The following values are all machine-learning estimates of the named functional's results, rather than calculations or measurements. Some random noise has been added.

If you need the best-site segregation energy (interface minus semiconductor interior) for Mg on a host lattice site sitting between the ErAs film and the Si(001) surface (remark: an idealized interface), ML-predicted r2SCAN gives -3.18 eV.
Modelling B on a host lattice site at an interface site in the PtPb4 (relaxed from COD 1539051)/Ge(111) stack (remark: an idealized interface) with ML-predicted r2SCAN, one finds that the minimum segregation energy (interface minus semiconductor interior, at the most favourable site) is about -0.37 eV.
ML-predicted r2SCAN | an extra Cl atom between lattice sites at the WB2/Si(111) interface (remark: an idealized interface) | segregation energy (negative when the best interface site is more stable than a site inside the semiconductor) | -2.6 eV
Checked the ML-predicted r2SCAN bulk-to-interface segregation energy for a single Bi atom replacing Si at the interface of TiRh3 on SiGe(110) (remark: an idealized interface) and got about -1.4 eV.
Within the ML-predicted r2SCAN approximation, the dopant segregation energy for C at a site normally held by Ge sitting between the W film and the Ge(001) surface (remark: an idealized interface) takes the value -2.1 eV.
Applied to the Zn interstitial located at the Si(111)/HfGe boundary (remark: an idealized interface), ML-predicted r2SCAN gives the minimum segregation energy (interface minus semiconductor interior, at the most favourable site) as about -1.6 eV.
The ML-predicted r2SCAN result for the segregation energy (energy change on moving the dopant from inside the semiconductor to its most stable interface site) of substitutional Se on the Si site placed at the TaRh3-on-Si(001) interface (remark: an idealized interface) is -1.8 eV.
Q: What is the ML-predicted r2SCAN best-site segregation energy for an interstitial Ni atom at the buried interface of Ti2N-covered Ge(001) (remark: an idealized interface)? A: -2.01 eV.
[ML-predicted r2SCAN] The interfacial segregation energy (energy at the preferred interface site, taking the semiconductor interior as zero) for Lu on Si(001) with B occupying one Si site at the interface (remark: an idealized interface) is -0.6 eV.
Turning to the ScNiGa2/Si(001) interface with Zn at a site normally held by Si (remark: an idealized interface), the ML-predicted r2SCAN bulk-to-interface transfer energy (dopant energy at the best interface site minus that in the semiconductor) amounts to about -1.8 eV.
